Estimated by a model fitted to DFT

Within surrogate hybrid DFT (HSE06), Mg on Zr's site next to P on O's site in monoclinic ZrO2 in P21/c is found to have a binding energy of the complex (positive if bound) for Mg_Zr× + P_O••••••• ⇌ (Mg_Zr–P_O)••••••• of 2.51 eV.

Within ML-hybrid DFT (HSE06), As on C's site next to Mg on Si's site in 4H-SiC in P63mc is found to have a binding energy of the complex (positive if bound) for As_C• + Mg_Si′ ⇌ (As_C–Mg_Si)× of 0.9 eV.

The Fe interstitial paired with substitutional P in diamond cubic silicon in Fd-3m was studied in estimated hybrid DFT (HSE06), where its binding energy of the complex (positive if bound) for P_Si• + Fe_i× + e⁻ ⇌ (P_Si–Fe_i)× equals 0.01 eV.

Within ML-estimated hybrid DFT (HSE06), a Sr substitutional on Cu paired with a Mg substitutional on Cu in copper(I) oxide (Cu2O) in Pn-3m is found to have a binding energy of the complex (positive if bound) for Mg_Cu′ + Sr_Cu• ⇌ (Mg_Cu–Sr_Cu)× of 0.88 eV.

Within ML-estimated hybrid DFT (HSE06), a Zr substitutional on Si paired with a Sc substitutional on Si in alpha-quartz silica in P3221 is found to have a binding energy of the complex (positive if bound) for Sc_Si• + Zr_Si× ⇌ (Sc_Si–Zr_Si)• of 0.67 eV.

A Hf vacancy paired with a La substitutional on Hf in zircon-type hafnium silicate was studied in estimated hybrid DFT (HSE06), where its binding energy of the complex (positive if bound) for neutral pair from neutral constituents equals 1.35 eV.

Within estimated hybrid DFT (HSE06), the Cr interstitial paired with a Ti substitutional on Hf in monoclinic hafnia is found to have a binding energy of the complex (positive if bound) for Ti_Hf× + Cr_i•••• ⇌ (Ti_Hf–Cr_i)•••• of 0.64 eV.

Within ML-predicted hybrid DFT (HSE06), a Zr substitutional on Si paired with a P substitutional on Si in beta-silicon nitride in P63/m is found to have a binding energy of the complex (positive if bound) for Fermi energy at the conduction band edge of -0.66 eV.